Estimates, from a fitted model

Columns: ML-estimated thermal expansion coefficient [10⁻⁶/K]; ML-estimated formation enthalpy [eV/atom]; ML-estimated melting point [K]; ML-estimated Debye temperature [K]; ML-estimated heat conductivity [W/m·K]
Ti6InSiN4, 10, -1.4, 2291, 609, 6.9
Mo0.94Ta0.06, 5.4, -0.03, 2747, 444, 117
FeCO3F, 13, -1.8, 958, 453, 5.1
Hf1.8Zr0.2InC, 7.7, -0.79, 2406, 359, 34.2
NdSbSe, 14, -1.6, 1806, 243, 9.2
VCoRuCO6, 9, -1.6, 1322, 423, 4.30
AgCrTe2, 11, -0.32, 1119, 143, 0.64
Er2Pd2O7, 7.8, -2.2, 1917, 440, 4.81